# Predictions of a model fitted to DFT (not simulated directly)

## 3C-SiC(001)/Hf5Ge3 interface
ML-r²SCAN with HSE06 band edges results
remark: this method failed a lab check
electron barrier: 0.45 eV

## 1L HfS2 in contact with Td-WTe2
ML-r²SCAN+rVV10 with HSE06 band edges results
remark: this method failed a lab check
electron barrier: 0.24 eV

## cubic YNiBi(110)/cubic Si(100) interface
ML-r²SCAN+rVV10 with HSE06 band edges results
valence offset (film less substrate): 0.51 eV

## melt-quenched amorphous (HfO2)0.87(Ta2O5)0.13
ML-r²SCAN+rVV10 results
remark: a learned potential made the glass
formation energy: -3.56 eV/atom

## K2Zn2TeWO9 (C2/m)
ML-HSE06 hybrid DFT results
formation energy: -1.66 eV per atom

## monoclinic IO7VZn2 (Pc, monoclinic)
ML-r2SCAN meta-GGA results
electronic permittivity: 4.28

## DyBi2O4I (P4/mmm), Fe on Dy's site
ML-r²SCAN with HSE06 band edges results
remark: further charges may be stable; 4f levels left out
transition level above valence band (0/-1): 1.62 eV

## Nb2Au (P42/mnm), Au and Nb on each other's sites, charge: 0
ML-r2SCAN meta-GGA results
energy to exchange two nearby atoms: 1.05 eV

## monoclinic GeLu2O5 (C2/c, monoclinic)
ML-HSE06 hybrid DFT results
static dielectric constant: 10.8

## monolayer GeS on Co(0001)
ML-r²SCAN+rVV10 with HSE06 band edges results
remark: this method failed a lab check
electron barrier: 1.02 eV

## trigonal BaNbVO6 (barium niobium vanadium oxide) (P3, trigonal)
ML-r2SCAN meta-GGA results
bulk modulus: 85 GPa

## In0.1875Al0.6875Ga0.125N/In0.125Al0.875N on GaN(0001)
ML-HSE06 + SOC results
remark: this method failed a lab check
hole barrier from the first layer into the second: 0.15 eV

## orthorhombic La3FeO6 (lanthanum iron oxide) (Cmc21, orthorhombic), antisite La on the Fe sublattice, in the growth regime where the defect forms most readily
ML-r²SCAN with HSE06 band edges results
remark: further charges may be stable
formation energy with Fermi level in mid gap: 1.50 eV

## TaPd3 on β-Ga2O3(100)
ML-r2SCAN meta-GGA results
interface energy: 0.93 J/m²

## AlSb/In0.625Al0.375As0.3125P0.6875 interface, (001) orientation, at the in-plane lattice constant of GaSb
ML-HSE06 + SOC results
remark: this method failed a lab check
electron barrier from the first layer into the second: -0.69 eV

## rhombohedral RbSmO2(10-14)/tetragonal CuGaS2(110) interface
ML-r²SCAN+rVV10 with HSE06 band edges results
remark: 4f levels left out
valence offset (film less substrate): -0.90 eV

## orthorhombic intermetallic LaMgPd2Pt2 (Pmm2, orthorhombic)
ML-r2SCAN meta-GGA results
estimated band gap: 0.00 eV

## Pt(001)/rutile-structured GeO2(101) stack
ML-r²SCAN+rVV10 results
remark: this method failed a lab check
work of separation: 1.60 J/m²

## Cu with Ca in solid solution (700 K)
ML-r2SCAN meta-GGA results
free energy of segregation to grain boundaries: -1.35 eV

## orthorhombic BaPd(010) deposited on tetragonal CuInSe2(110)
ML-r²SCAN+rVV10 with HSE06 band edges results
remark: this method failed a lab check
electron barrier: -0.13 eV

## rhombohedral Dy2Er3Eu3Ga4Ir2Si3 (R3m, rhombohedral), (01-18) surface
ML-r2SCAN meta-GGA results
surface energy: 1.21 J/m²

## cubic elemental silver (Fm-3m, cubic), dilute solid solution of calcium
ML-r2SCAN meta-GGA results
heat of solution from its element: -0.38 eV

## 1L InSe in contact with TiN(100)
ML-r²SCAN+rVV10 with HSE06 band edges results
remark: this method failed a lab check
electron barrier: -0.11 eV

## BiSbS (P3m1), (11-20) surface
ML-r²SCAN+rVV10 results
surface energy: 0.53 J/m²

## melt-quenched amorphous Ga7Ge20Se67S6
ML-r²SCAN+D3 results
remark: a learned potential made the glass
estimated gap without tail states: 1.67 eV

## MgSnAs2 (I-42d)
ML-r2SCAN meta-GGA results
mean lattice thermal conductivity with one isotope of each element at 300 K by the Boltzmann equation in r2SCAN: 13.9 W/(m K)

## melt-quenched amorphous (Bi2O3)0.373(MgO)0.507(Sc2O3)0.119
ML-r²SCAN+rVV10 results
remark: a learned potential made the glass
density: 6.62 g/cm³

## orthorhombic STO (C2221, orthorhombic), Sr-site Sm, in the growth regime where the defect forms most readily
ML-r²SCAN with HSE06 band edges results
remark: further charges may be stable
formation energy with Fermi level in mid gap: -1.61 eV

## bilayer MnNbSe4
ML-r²SCAN+rVV10 results
remark: this method failed a lab check
work of separation: 0.354 J/m²

## cubic germanium diphosphide (Pa-3, cubic)
ML-r2SCAN meta-GGA results
formation energy: 0.05 eV per atom

## HfV2O (C2/c), (11-1) surface
ML-r2SCAN meta-GGA results
surface energy: 2.15 J/m²

## crystalline Ti3Hf on amorphous HfO2
ML-r2SCAN meta-GGA results
remark: a learned potential made the glass
unrelaxed work of separation: 4.38 J/m²